Approximate values from a learned model for known or invented materials (not simulated directly)

Calculations on Ca2 Ga6 Y1 (No. 191) with ML-r2SCAN meta-GGA yield a solar absorptance of an opaque sample of 50.1 %.
Calculations on Cu1 F1 O2 Sr2 (No. 166) (at T = 300 K) with ML-r2SCAN meta-GGA yield a phonon frequency below which 90% of the heat is carried of 133 1/cm.
With ML-r2SCAN meta-GGA, we obtain for Ag2 Ca3 Sn9 (No. 71) a Young's modulus of elasticity of 41.4 GPa.
Calculations on Sr2La2Sn2O (I4/mmm) with ML-r2SCAN meta-GGA yield an average volume per atom of 31.3 Å³/atom.
Calculations on C₄H₅IN₂S (No. 29) with ML-r2SCAN+rVV10 yield a DOS effective mass m*_DOS (holes) of 6.6 mₑ.
With ML-r2SCAN+rVV10, we obtain for the RbBr(110) (Fm3̄m)/AgAlTe₂(103) (I4̄2d) interface an interface dipole of -1.78 eV.
Calculations on As1 La2 O2 (No. 164) with ML-r2SCAN meta-GGA yield a C33 of 130 GPa.
With ML-r2SCAN meta-GGA, we obtain for Cu10 Pd4 Sb6 Sc1 Tl3 (No. 10) a worst-axis ρ_0λ of 43.1 ×10⁻¹⁶ Ω m².
With ML-r2SCAN meta-GGA, we obtain for Tl5NSb3 (P63/mcm) a Fermi velocity v_F (rms) of 4.42 ×10⁵ m/s.
Calculations on C₆H₈Na₂O₁₁Te₂ (No. 2) with ML-r2SCAN+rVV10 yield a predicted logarithmic volume derivative of the minimum direct bandgap of 1.71 eV.
Calculations on Ba1 Cu1 F8 Pd2 (No. 2) with ML-r2SCAN+U shifted to the HSE06 gap yield an ideal PCE at 0.5 μm absorber thickness (direct transitions only) of 2.7 %.
With ML-r2SCAN meta-GGA, we obtain for Mo1 Nb3 Ta3 V1 (No. 115) a N(E_F) of 1.03 per eV per atom.
Calculations on Ca6Y6Mg2Ga2NiRh (P63/mmc) with ML-r2SCAN meta-GGA yield a N(E_F) of 0.71 per eV per atom.
Calculations on As2 Ba7 Fe3 Se8 (No. 46) with ML-r2SCAN+rVV10 shifted to the HSE06 gap yield a Δn (long-wavelength limit) of 0.234.
With ML-r2SCAN meta-GGA, we obtain for Ir1 Mg2 Sr1 (No. 62) a reflectivity (550 nm) of 53.5 %.
Calculations on Cu4 Te4 Zr1 (No. 215) with ML-r2SCAN+rVV10 yield a C13 of 39 GPa.
With ML-r2SCAN+rVV10 shifted to the HSE06 gap, we obtain for As5 Ba3 F31 (No. 6) a direct-transition absorption onset at α = 10 × 10⁴ cm⁻¹ of 8.98 eV.
Calculations on Al4 La3 Pd2 (No. 12) with ML-r2SCAN meta-GGA yield an average volume per atom of 23.5 Å³/atom.
Calculations on Al1 Ba1 Mg2 Ni1 Os2 Re1 (No. 26) with ML-r2SCAN meta-GGA yield a spin polarization at the Fermi level of -5 %.
With ML-r2SCAN meta-GGA, we obtain for Ni6IrZn5 (Immm) a dip position in the reflection spectrum of 443 nm.
Calculations on ErH2 on GaP(110) with ML-r2SCAN with HSE06 band edges (remark: this method failed a lab check; 4f levels left out) yield a p-type SBH of 1.21 eV.
With ML-r2SCAN+rVV10 shifted to the HSE06 gap, we obtain for C₁₉H₁₆FeOSe (No. 1) an Abbe value of 20.6.
With ML-r2SCAN meta-GGA, we obtain for Be3GeAs2Te2 (P-4m2) a largest squared electromechanical coupling coefficient for thickness vibration of 0.49 %.
With ML-r2SCAN meta-GGA, we obtain for Ge1 K2 Pt2 (No. 71) a cohesive energy per atom of 3.78 eV atom⁻¹.